Surrogate-model predictions

At the ML-estimated r2SCAN meta-GGA level, vacancy-assisted diffusion of substitutional zirconium on boron sites in zinc-blende boron arsenide (2- charge state) shows a migration barrier of 3.65 eV.
At the estimated r2SCAN meta-GGA level, Y migration by the vacancy mechanism in CoSi2 (space group Fm-3m) (fluorite-type, on Co's site, paired with a vacancy of Co) shows a migration barrier of 2.79 eV.